Approximate values from a learned model for known or invented materials (not calculations):

According to ML-r2SCAN, amorphous Si$_{0.49}$C$_{0.39}$H$_{0.12}$ (mass density 2.248 g cm⁻³) (remark: a learned potential made the glass) has a dielectric constant κ (static) of 11.

According to ML-r2SCAN, a (100) slab of monoclinic Hg$_{3}$AsO$_{4}$ (P2$_{1}$/c) has a surface energy per unit area of 0.3 J m-2.

According to ML-r2SCAN+U, triclinic MgFe$_{2}$(MoO$_{4}$)$_{2}$F$_{2}$ (P$\bar{1}$) (at T = 300 K) has a lattice thermal conductivity κ$_{pure}$ of isotopically pure material of 2.8 W/m·K.

According to ML-r2SCAN, Cd7P10 (P63cm) has a static k value of 16.

At the ML-r2SCAN level, a (100) slab of tetragonal Pr$_{3}$Sn (I4/mmm) shows a workfunction of 3.0 eV.

At the ML-r2SCAN level, a (130) slab of tetragonal BaCa$_{2}$Ga$_{2}$N$_{4}$ (P4/m) shows a surface energy per unit area of 0.9 J m-2.

According to an ML model of a dielectric-dependent hybrid+SOC, the K$_{0.5}$Ag$_{0.5}$Ta$_{0.75}$Nb$_{0.25}$O$_{3}$/SrZrO$_{3}$ heterojunction (substrate: LaSc$_{0.75}$In$_{0.25}$O$_{3}$(001)) (remark: this method failed a lab check) has a conduction band offset ΔE$_{c}$ (positive if lower in K$_{0.5}$Ag$_{0.5}$Ta$_{0.75}$Nb$_{0.25}$O$_{3}$) of 2.0 eV.

At the ML-r2SCAN level, Nb4Mn3Ru (Pmmm) shows a plasma energy of 4.7 eV.

According to ML-r2SCAN, Y2AuAg2 (Cmcm) has a plasma energy of 4.0 eV.

According to an ML model of the study of adsorption in HSE06 (starting from r2SCAN's structures), a (10$\bar{1}$7) slab of rhombohedral Ta$_{4}$C$_{3}$ (R3m) has a DFT-HSE06 adsorption energy of atomic oxygen of -2.7 eV.

At the ML-r2SCAN+rVV10 level, amorphous Ti44C42Mg14 oxynitride with 17% N (remark: a learned potential made the glass) shows a density of 3.6 g/cm^3.

According to ML-r2SCAN+rVV10, Ni2PtS4 (I-4m2) has a shear modulus G of 31 GPa.